Neural-network predictions (not calculations).

K₄Ga₂Pd₂O₉ (P2), at 300 K; ML-DFT-r2SCAN; mode-heat-capacity-weighted average anharmonic linewidth as a percentage of frequency 2.49
HfZrTiS₆ (P3), at 300 K; ML-r²SCAN+rVV10; mode-heat-capacity-weighted average anharmonic linewidth as a percentage of frequency 4.01
Ba₂TeTiO₆ (P2₁/c), at 300 K; ML-DFT-r2SCAN; mode-heat-capacity-weighted average anharmonic linewidth as a percentage of frequency 5.95
Rb4EuP2S8 (Ibam), at 300 K; ML-r²SCAN+rVV10; mode-heat-capacity-weighted average anharmonic linewidth as a percentage of frequency 6.08
Sr₃ZnSb₂O₉ (P-3m1), at 300 K; ML-DFT-r2SCAN; mode-heat-capacity-weighted average anharmonic linewidth as a percentage of frequency 4.21
ZnSi₂O₅ (Pbam), at 300 K; ML-DFT-r2SCAN; mode-heat-capacity-weighted average anharmonic linewidth as a percentage of frequency 1.61
ordered MnCd₄Te₄Se₀.₆S₀.₄ (P-1), at 300 K; ML-r²SCAN+rVV10; mode-heat-capacity-weighted average anharmonic linewidth as a percentage of frequency 2.60
SrZn7O8 (P3m1), at 300 K; ML-DFT-r2SCAN; mode-heat-capacity-weighted average anharmonic linewidth as a percentage of frequency 1.57
SmHO (P4/nmm), at 300 K; ML-DFT-r2SCAN; mode-heat-capacity-weighted average anharmonic linewidth as a percentage of frequency 1.83
TlGd₂CuSe₄ (Cmcm), at 300 K; ML-r²SCAN+rVV10; mode-heat-capacity-weighted average anharmonic linewidth as a percentage of frequency 3.45
BeHF (P4/nmm), at 300 K; ML-r²SCAN+rVV10; mode-heat-capacity-weighted average anharmonic linewidth as a percentage of frequency 2.71
IrSCl (P63mc), at 300 K; ML-r²SCAN+rVV10; mode-heat-capacity-weighted average anharmonic linewidth as a percentage of frequency 0.45
Er2S2(CN2) (P-3m1), at 300 K; ML-DFT-r2SCAN; mode-heat-capacity-weighted average anharmonic linewidth as a percentage of frequency 2.17
Li5Ni6O9 (P1), at 300 K; ML-DFT-r2SCAN; mode-heat-capacity-weighted average anharmonic linewidth as a percentage of frequency 2.92
Ca5SnTe6 (C2/m), at 300 K; ML-r²SCAN+rVV10; mode-heat-capacity-weighted average anharmonic linewidth as a percentage of frequency 1.61
ZnZrTeO₆ (P-31c), at 300 K; ML-DFT-r2SCAN; mode-heat-capacity-weighted average anharmonic linewidth as a percentage of frequency 3.94